# Predictions of a model fitted to DFT for known or invented materials (not first-principles results)

crystal, method, remark, work of separation [J/m²]
Ni(001)/TiB(101) (FeB type) stack, ML-r2SCAN+rVV10, this method failed a lab check, 4.7
Pd(111) on LaInO3(100) (orthorhombic perovskite structure), ML-r2SCAN+rVV10, this method failed a lab check, 1.6
W(110)/MoO₂(010) (tugarinovite type) stack, ML-r2SCAN+rVV10, this method failed a lab check, 3.2
Ga(010)/BaO-terminated BaZrO₃(001) (cubic perovskite type) stack, ML-r2SCAN+rVV10, this method failed a lab check, 0.9
Cu₃Au(111)/SiC(112̄0) (4H structure) stack, ML-r2SCAN+rVV10, this method failed a lab check, 2.5
Re(0001) on Na2O(111) (antifluorite structure), ML-r2SCAN+rVV10, this method failed a lab check, 0.6
Cu(111)/MoC(101̄0) (tungsten carbide type) stack, ML-r2SCAN+rVV10, this method failed a lab check, 3.7
Cu(111)/ZrSi(210) (FeB type) stack, ML-r2SCAN+rVV10, this method failed a lab check, 2.9